## CaPdO3 (P2_1/m), (100) surface, from the bulk band edges
ML-HSE06 results
E_vac − E_VBM: 6.0 eV

## LiH2C2O3 (P-62c)
ML-r²SCAN+rVV10 results
E_f: -1.2 eV per atom

## interface of LaSc0.5Al0.5O3 with LaIn0.25Al0.75O3, strained to LSAT (001)
an ML model of a dielectric-dependent hybrid + SOC results
remark: this method failed a lab check
valence band offset ΔEv (positive if lower in LaAl0.75In0.25O3): 0.0 eV

## CGaO2 (I-42d)
ML-HSEsol results
static relative permittivity: 6.2